Estimates, from a fitted model

Columns: ML-estimated bulk modulus B [GPa]; ML-estimated Debye temperature θ_D [kelvins]; ML-estimated volume per atom [Å³]; ML-estimated formation enthalpy [eV/atom]
SiFeP: 153 690 12.89 -0.48
Co0.58Fe2.42O4 (Fd-3m): 183 530 10.46 -1.64
cubic C₀.₂₄W₀.₇₆ (#229): 359 400 13.07 -0.03
Ag3SH: 53 160 16.09 0.00
Ca₁.₅Sr₀.₅NiTeO₆: 141 470 11.93 -2.26
CoSbI: 59 230 23.6 -0.24
Rb₃Fe₂I₇: 12.4 110 40.1 -1.06
Pr₂TlSi₄Pt₂: 112 290 19.41 -0.85
BaF₉HfK₃: 36.5 270 16.64 -3.76
FeCuGa: 122 320 12.84 -0.11
B₅Br₄: 17.9 230 20.1 -0.39
NiS₁.₅₆Se₀.₄₄: 84 380 15.94 -0.41
Er2SrTe4: 42.7 180 33.4 -1.66
ZrClS: 33.4 250 22.2 -1.97
Sc₀.₁Ti₀.₉Al₃: 99 650 15.99 -0.40
Re₃O: 352 380 12.75 -0.35